Rough figures, taken from calculations and perturbed at random

Crystal	Case	Method	Remark	Complex binding energy for C$_{O}^{+2}$ + H$_{i}^{+1}$ -> (C$_{O}$–H$_{i}$)$^{+3}$ (energy released on pairing) [eV]
monoclinic gallium oxide	H–C complex (H$_{i}$–C$_{O}$)	approximate HSE06	the host may rearrange around C_O(+2)	-0.19